Calculated results with some random noise added

Formula & Space group & Case & Method & Remark & Result \\
\hline
4H-SiC & P63mc & interstitial C next to interstitial F & approximate HSE06 & the host may rearrange around C_i–F_i(0) & charge-conserving binding energy for C_i(+1) + F_i(-1) → C_i–F_i(0) 1.87 eV \\
diamond cubic Si & Fd-3m & Sn on the Si site paired with a Cl_i interstitial & approximate HSE06 & - & binding energy for all-neutral constituents 0.03 eV \\
HfO2 & P21/c & vacancy-mediated fluorine diffusion, monoclinic, on O's site, paired with a vacancy of O, charge +1 & approximate r2SCAN & - & long-range migration barrier (within the (1 0 0) plane) 3.22 eV \\
α-quartz SiO2 & - & S_O-Na_i complex & approximate HSE06 & the host may rearrange around Na_i(-1) & binding energy evaluated at the conduction band's bottom 0.93 eV \\
β-Ga2O3 & - & Fe_Ga-Li_i pair & approximate HSE06 & - & binding energy (positive if they attract) (between neutral defects) 1.09 eV \\
wurtzite GaN & - & Mn_Ga substitution paired with Sc in place of one Ga atom & approximate HSE06 & - & pair binding energy (Mn_Ga(-1) + Sc_Ga(0) → Mn_Ga–Sc_Ga(-1)) 0.25 eV \\
wurtzite AlN & - & O on N's site next to S on N's site & approximate HSE06 & - & complex binding energy with E_F at mid-gap -0.61 eV \\
diamond & - & Mg_C-O_C pair & approximate HSE06 & - & binding energy of the pair in charge state -1 5.91 eV \\
germanium & - & Si_Ge–V_Ge pair in the -2 charge state, unpaired electrons: 2 & approximate HSE06 & The lowest form has the vacancy as far from the guest as the definition allows, so they may repel, and be kept together only by the definition; At the lowest form or the saddle a carrier is only weakly bound, and spreads over much of the supercell; If the spin changes on the way, to 0 unpaired electrons, the barrier in r2SCAN could be as low as 0.39 eV; If the spin changes on the way, to 0 unpaired electrons, the barrier in HSE06 could be as low as 0.41 eV & diffusion barrier (in all three dimensions) 0.41 eV \\
SiGe & F-43m & K_int, q = +1, ordered zinc-blende & approximate r2SCAN & - & diffusion barrier (in all three dimensions) 1.59 eV \\
Si3N4 & P63/m & H migration by the interstitial mechanism, β-phase, charge -1 & approximate r2SCAN & - & rate-limiting migration barrier (along [0 0 1]) 0.62 eV \\
rhombohedral LaAlO3 & R-3c & V_O defect and N occupying one O site on neighbouring sites & approximate HSE06 & - & binding energy (attraction positive) for N_O(-1) + v_O(+2) → N_O–v_O(+1) 0.29 eV \\
bulk hexagonal BN & - & O-on-N substitution as a nearest neighbour of a single O atom replacing N & approximate HSE06 & - & binding energy (positive if they attract) (O_N(0) + O_N(+1) → O_N–O_N(+1)) 0.5 eV \\
monoclinic ZrO2 & - & Si substituting for Zr and C on the O sublattice side by side & approximate HSE06 & - & energy gain upon C_O(+3) + Si_Zr(0) → C_O–Si_Zr(+3) 3.13 eV \\
wurtzite ZnO & - & substitutional Na on the Zn site and the Cl-on-O substitution side by side & approximate HSE06 & a level of Na_Zn may be missing & E_B (neutral) 3.25 eV \\
rutile SnO2 & - & Pd atom at an interstitial site [+2] & approximate HSE06 & - & rate-limiting migration barrier (along [0 0 1]) 1.6 eV \\
ZB GaAs & - & Cu on Ga's site next to Si on Ga's site & approximate HSE06 & - & binding energy (Fermi level at mid-gap) 0.74 eV \\
cubic Y2O3 & Ia-3 & Ge_Y substitution beside an Al_Y substitution & approximate HSE06 & some electrons of Al_Y–Ge_Y(-3) may be the host's own; some electrons of Ge_Y(-3) may be the host's own & fixed-charge binding energy (q = -3) 0.28 eV \\
anatase TiO2 & - & H interstitial paired with the Al-on-Ti substitution at nearest-neighbour distance & approximate HSE06 & - & binding energy when E_F lies at mid-gap 0.63 eV \\
Hf0.5Zr0.5O2 in hafnia's polar orthorhombic form, with Hf and Zr in alternate (001) planes & - & nearest-neighbour configuration of Mg occupying one Hf site and substitutional F on the O site & approximate HSE06 & the host may rearrange around F_O–Mg_Hf(+1); the host may rearrange around Mg_Hf(+1); a lower state of Mg_Hf(+1) may be missing & complex binding energy with E_F at the host's own trapped hole's level 0.78 eV \\
InGaZnO4 & P2/m & V_In-V_O pair, an ordered alloy & approximate HSE06 & the host may rearrange around v_In–v_O(+2); a lower state of v_In–v_O(+2) may be missing; the host may rearrange around v_In(0) & binding energy (positive if they attract) (v_In(0) + v_O(+2) → v_In–v_O(+2)) 0.73 eV \\
θ-Al2O3 & C2/m & Hf_Al-H_i complex & approximate HSE06 & - & fixed-charge binding energy (q = -2) 0.35 eV \\
tungstenite (WS2) & P63/mmc & nearest-neighbor pair of Re at a W site and C in place of one S atom & approximate HSE06 & - & 0/-1 charge-state transition energy above the VBM 0.73 eV \\